Estimates for ideal, clean interfaces

[ML-predicted r²SCAN+rVV10] rock-salt neodymium antimonide (100) grown on hexagonal cobalt(0001): interfacial work of separation = 2.27 J/m^2
[ML-predicted r²SCAN+rVV10] PbFCl-type NdSF(001) grown on monoclinic zinc diarsenide (100): interfacial work of separation = 0.55 J/m^2
[ML-predicted r²SCAN+rVV10] perovskite lanthanum rhodate (001) grown on rhombohedral bismuth ferrite (11-20): interfacial work of separation = 3.08 J/m^2
[ML-predicted r²SCAN+rVV10] WC-type molybdenum phosphide (10-11) grown on rhombohedral BiAlO₃(11-20) (remark: this method failed a lab check: work of separation): interfacial work of separation = 2.11 J/m^2
[ML-predicted r²SCAN+rVV10] Fm-3m NdSb(100) on Pm-3m YbHg(100): interfacial work of separation = 1.41 J/m^2
[ML-predicted r²SCAN+rVV10] P21/c Pd7Se2(10-1) on P21212 Pd7Se4(010): interfacial work of separation = 2.34 J/m^2
[ML-predicted r²SCAN+rVV10] tantalum hemicarbide (01−11)–AgMg(110) interface (remark: this method has passed no lab check, and failed one on pairs that react): interfacial work of separation = 2.33 J/m^2
[ML-predicted r²SCAN+rVV10] orthorhombic V₆Si₅(010) grown on hexagonal nickel arsenide (10-10): interfacial work of separation = 2.74 J/m^2